Estimated by a model fitted to DFT

surrogate r2SCAN+rVV10 run on I4/mmm WSi2(110) on Cmcm VB(010) finished: work of separation = 4.7 J/m²
surrogate r2SCAN+rVV10 run on tetragonal CuInS₂(110) with a fluorite ThO₂(110) overlayer finished: work of separation = 1.2 J/m²
surrogate r2SCAN+rVV10 run on Cmcm CaAg(010) on Pm-3m SrTiO3(100) (remark: this method failed a lab check: work of separation) finished: work of separation = 2 J/m²
surrogate r2SCAN+rVV10 run on cubic PtAl(110) with a fcc Ag(110) overlayer finished: work of separation = 2.4 J/m²
surrogate r2SCAN+rVV10 run on rhombohedral Ti₈C₅(0001) with a hcp Tl(0001) overlayer finished: work of separation = 2.4 J/m²
surrogate r2SCAN+rVV10 run on cubic RbCl(100) with a tetragonal NbTe₄(110) overlayer (remark: this method failed a lab check: work of separation) finished: work of separation = 0.1 J/m²
surrogate r2SCAN+rVV10 run on orthorhombic NdGaO₃(110) with a cubic LaRu₂(111) overlayer (remark: this method failed a lab check: work of separation) finished: work of separation = 2.2 J/m²
surrogate r2SCAN+rVV10 run on PbFCl-type LaSF(001) with a cubic HfRu(100) overlayer (remark: this method failed a lab check: work of separation) finished: work of separation = 2.1 J/m²
surrogate r2SCAN+rVV10 run on I4mm BaSrTi2O6(110) [perovskite (100)] on I4/mmm Sr2TiO4(001) finished: work of separation = 3 J/m²
surrogate r2SCAN+rVV10 run on orthorhombic Nb₂B₃(010) with an orthorhombic Co₂Si(101) overlayer finished: work of separation = 5 J/m²
surrogate r2SCAN+rVV10 run on Au(001)–TiAl-terminated Ti₃AlN(001) interface (remark: this method has passed no lab check, and failed one on pairs that react) finished: work of separation = 3.2 J/m²
surrogate r2SCAN+rVV10 run on marcasite-type OsSb₂(101) with a cubic TaN(100) overlayer (remark: this method failed a lab check: work of separation) finished: work of separation = 2.3 J/m²
surrogate r2SCAN+rVV10 run on Fm-3m ScSe(100) on Pnma CaZrO3(100) (remark: this method failed a lab check: work of separation) finished: work of separation = 1 J/m²
surrogate r2SCAN+rVV10 run on rhombohedral La₄Ti₃O₁₂(0001) with a cubic TaIr₃(111) overlayer (remark: this method failed a lab check: work of separation) finished: work of separation = 1.8 J/m²
surrogate r2SCAN+rVV10 run on I41md TaP(001) on Cmcm ScSi(111) finished: work of separation = 3.9 J/m²
surrogate r2SCAN+rVV10 run on bcc Nb(111) with a rock-salt HoAs(100) overlayer finished: work of separation = 2.3 J/m²
surrogate r2SCAN+rVV10 run on cubic Ca(110) with an orthorhombic Zr₃AlN(001) overlayer finished: work of separation = 1.7 J/m²
surrogate r2SCAN+rVV10 run on tetragonal Sn(100) with a CrB-type TaB(001) overlayer finished: work of separation = 2.8 J/m²
surrogate r2SCAN+rVV10 run on P42/nmc HfO2(100) on Pna21 ZnSiN2(010) finished: work of separation = 1.8 J/m²
surrogate r2SCAN+rVV10 run on cubic YMg(100) with a NaCl-type ThGe(100) overlayer finished: work of separation = 2 J/m²
surrogate r2SCAN+rVV10 run on Pnma LaGaO3(100) on Fm-3m K2SiF6(110) finished: work of separation = 0.5 J/m²
surrogate r2SCAN+rVV10 run on trigonal TiS₂(0001) with a L21 Co₂FeAl(100) overlayer (remark: this method failed a lab check: work of separation) finished: work of separation = 2.3 J/m²
surrogate r2SCAN+rVV10 run on hexagonal TaSi₂(0001) with a WC-type MoP(101̄1) overlayer finished: work of separation = 4.3 J/m²
surrogate r2SCAN+rVV10 run on cubic PbTiO₃(100) with a β-TeO₃(011̄2) overlayer finished: work of separation = 1.2 J/m²
surrogate r2SCAN+rVV10 run on cubic SrTe(100) with a tetragonal AgAuF₄(110) overlayer finished: work of separation = 1 J/m²
surrogate r2SCAN+rVV10 run on rhombohedral B₆As(011̄2) with a hexagonal Tm(101̄0) overlayer (remark: this method failed a lab check: work of separation) finished: work of separation = 3.6 J/m²
surrogate r2SCAN+rVV10 run on TiSi₂(111) (Fddd) with a hexagonal LaCu₂(0001) overlayer finished: work of separation = 2.9 J/m²
surrogate r2SCAN+rVV10 run on Pm-3m ScAl3(110) on Pnma CaZrO3(001) (remark: this method failed a lab check: work of separation) finished: work of separation = 1.9 J/m²
surrogate r2SCAN+rVV10 run on Chevrel-phase Mo₃Te₄(101̄1) with a cubic YbHg(100) overlayer finished: work of separation = 2.3 J/m²
surrogate r2SCAN+rVV10 run on tetragonal Sr₂Nb₅O₉(001) with a tetragonal Ta₂Ni(110) overlayer finished: work of separation = 2.9 J/m²
surrogate r2SCAN+rVV10 run on Fd-3m LuIr2(100) on P-3m1 Ta2C(0001) finished: work of separation = 5.1 J/m²
surrogate r2SCAN+rVV10 run on P-3m1 HfTe2(0001) on Fm-3m SrF2(111) (remark: this method failed a lab check: work of separation) finished: work of separation = 0.3 J/m²